# Machine-learning estimates for known or invented materials (not simulated directly)

With ML-DFT (r2SCAN), we obtain for cubic Rh$_{5}$ZnNb$_{2}$ (Pm$\bar{3}$n, cubic) a plasma frequency of 3.54 eV. With ML-r²SCAN with HSE06 band edges, we obtain for a PdSn$_{3}$/AlGaAs$_{2}$ (110) stack (remark: this method failed a lab check) an n-type barrier height of 1.04 eV. With ML-HSE06 + spin-orbit coupling, we obtain for the junction between In$_{0.375}$Al$_{0.4375}$Ga$_{0.1875}$As and Hg$_{0.0625}$Cd$_{0.9375}$Se$_{0.875}$Te$_{0.125}$, coherently strained to (110)-oriented GaSb (remark: this method failed a lab check) a VBM of In$_{0.375}$Al$_{0.4375}$Ga$_{0.1875}$As relative to Hg$_{0.0625}$Cd$_{0.9375}$Se$_{0.875}$Te$_{0.125}$ of 0.53 eV. With ML-DFT (r2SCAN), we obtain for tin in titanium at 850 K a free energy of solute segregation to grain boundaries of -0.23 eV. Calculations on 1L-WSSe (Se side down) in contact with Ni (100) with ML-r²SCAN+rVV10 yield a W$_{ad}$ (unrelaxed) of 1.26 J/m^2. With ML-DFT (r2SCAN), we obtain for the (101) surface of Zr2NiIn5 (P42/mnm) an E$_{vac}$ − E$_{F}$ of 4.17 eV. With ML-DFT (r2SCAN), we obtain for the (110) surface of Sn3GeO8 (P2) a valence band maximum below the vacuum level of 7.68 eV. Calculations on a Ta$_{2}$Ni/Si (100) stack, with interfacial W with ML-r²SCAN with HSE06 band edges (remark: this method failed a lab check) yield an n-type barrier height of 0.48 eV. With ML-DFT (r2SCAN), we obtain for LaYNi2Si2 (P-3m1) a plasma frequency of 4.12 eV. Calculations on bilayer GaNi2Te2 with ML-r²SCAN+rVV10 (remark: this method failed a lab check) yield a reversible work of separation per unit interface area of 0.367 J/m^2. Calculations on the Sr-ended orthorhombic perovskite-structured SrHfO$_{3}$ (010)–Cu (111) interface with ML-r²SCAN+rVV10 (remark: this method failed a lab check) yield an interfacial cleavage energy of 0.93 J/m^2. With ML-HSE06 + spin-orbit coupling, we obtain for GaSb/InAs0.4375P0.5625 on GaSb(001) (remark: this method failed a lab check) a VBM of GaSb relative to InAs$_{0.4375}$P$_{0.5625}$ of 0.68 eV. With ML-rev-vdW-DF2, we obtain for the (010) surface of Ba3PtZrS6 (Cc) a valence band maximum below the vacuum level of 3.63 eV. Calculations on the (20-1) surface of Ta4CN3 (C2) with ML-DFT (r2SCAN) yield a surface energy γ of 2.98 J/m^2. With ML-DFT (r2SCAN), we obtain for a (150)-oriented surface of tetragonal GaNb$_{3}$ (I$\bar{4}$, tetragonal) an E$_{vac}$ − E$_{F}$ of 3.99 eV. With ML-r²SCAN with HSE06's shift, we obtain for amorphous Sn$_{0.55}$Ta$_{0.45}$O$_{2.23}$ (remark: a learned potential made the glass; this method failed a lab check) an estimated band gap energy by the Tauc method of 3.87 eV. With ML-DFT (r2SCAN), we obtain for a neutral Nd vacancy in NdScSn (I4/mmm) (Nd-rich) a formation energy E$_{f}$ of 3.19 eV. With ML-HSE06 + spin-orbit coupling, we obtain for the junction between Al$_{0.5}$In$_{0.5}$As and AlAs, coherently strained to (001)-oriented InP (remark: this method failed a lab check) a CBM of AlAs relative to In$_{0.5}$Al$_{0.5}$As of 0.09 eV. With an ML model of a dielectric-dependent hybrid + spin-orbit coupling, we obtain for PbSnO3/LaAl0.25Sc0.75O3 on GdScO3(001) (remark: this method failed a lab check) a VBM of PbSnO$_{3}$ relative to LaAl$_{0.25}$Sc$_{0.75}$O$_{3}$ of 0.52 eV. With ML-DFT (r2SCAN), we obtain for orthorhombic ZnAg$_{2}$O$_{2}$ (Immm, orthorhombic) an effective mass of electrons of 0.35 m_e. Calculations on spinel In$_{2}$MgS$_{4}$ with ML-DFT (r2SCAN) yield a direction-averaged coefficient of linear thermal expansion (CLTE) at 300 K of 8.2 10⁻⁶/K. With an ML model of a dielectric-dependent hybrid + spin-orbit coupling, we obtain for β-Al1.5Ga0.5O3/β-Ga2O3 on β-Ga2O3(010) (remark: this method failed a lab check) a VBM of β-Al$_{1.5}$Ga$_{0.5}$O$_{3}$ relative to β-Ga$_{2}$O$_{3}$ of -0.12 eV. Calculations on P63/mmc Lu(0001) on R-3c LaAlO3(0001), fit 3 with ML-r²SCAN+rVV10 with HSE06 band edges (remark: this method failed a lab check) yield an n-type barrier height of 0.83 eV. With an ML model of the study of adsorption in HSE06 (starting from r²SCAN's structures), we obtain for a (001)-oriented surface of tetragonal NbHf$_{4}$N$_{5}$ (I4/m, tetragonal) an E$_{ad}$ of H using HSE06 of -0.56 eV. Calculations on an Au$_{3}$Cu/Si (100) stack, with interfacial Sn with ML-r²SCAN with HSE06 band edges (remark: this method failed a lab check) yield an n-type barrier height of 0.58 eV. Calculations on a WN/Ga$_{2}$AsP (110) stack with ML-r²SCAN with HSE06 band edges (remark: this method failed a lab check) yield an n-type barrier height of 0.87 eV. With ML-DFT (r2SCAN), we obtain for CaSrAg2Te2F2 (P4mm) (remark: without LO-TO splitting) a highest Γ-point phonon frequency of 277 1/cm. With ML-r²SCAN+rVV10 with HSE06 band edges, we obtain for P6/mmm LaZn$_{5}$ (11$\bar{2}$1) on Fm$\bar{3}$m CsF (110) (remark: this method failed a lab check) an n-type barrier height of 1.49 eV. Calculations on Pna21 MgGeN2(010) on P42/mnm NiF2(101) with ML-r²SCAN+rVV10 with HSE06 band edges yield a VBM of MgGeN$_{2}$ relative to NiF$_{2}$ of 1.07 eV. With ML-r²SCAN+rVV10 with HSE06 band edges, we obtain for the paratellurite-structured TeO$_{2}$ (101)–Sc (0001) interface an n-type barrier height of 1.48 eV. Calculations on a (001)-oriented surface of orthorhombic CaLiP (Pnma, orthorhombic) with ML-DFT (r2SCAN) yield a valence band maximum below the vacuum level of 2.79 eV. With ML-r²SCAN+rVV10, we obtain for Ra4O3 (R-3m) a plasma frequency of 2.27 eV.